According to ML-r2SCAN, quasi-harmonic to first order, Mo$_{5}$N$_{4}$ (space group R-3m, rhombohedral) has a r²SCAN orientation-averaged coefficient of linear thermal expansion at 300 K of 6 ×10⁻⁶ K⁻¹.
According to ML-r2SCAN, quasi-harmonic to first order, Mg$_{4}$Zr$_{7}$Sc$_{2}$O$_{21}$ (space group P2, monoclinic) has a r²SCAN orientation-averaged coefficient of linear thermal expansion at 300 K of 7 ×10⁻⁶ K⁻¹.
According to ML-r2SCAN, quasi-harmonic to first order, ZnAu4InP6 (space group P-42m) has a r²SCAN orientation-averaged coefficient of linear thermal expansion at 300 K of 8 ×10⁻⁶ K⁻¹.
According to ML-r2SCAN meta-GGA, Ca$_{2}$In$_{2}$O$_{5}$ (space group Ima2, orthorhombic) has a mean linear CTE at 300 K of 9 ×10⁻⁶ K⁻¹.